Surrogate-model predictions

{"compound": "film of P-31c Ti6O(10-10) on P-3m1 HfTe2(0001)", "method": "ML-predicted r²SCAN+rVV10", "work of separation [J/m²]": 1.89}
{"compound": "film of P2/c MgWO4(110) on Fm-3m TbN(100)", "method": "ML-predicted r²SCAN+rVV10", "work of separation [J/m²]": 1.26}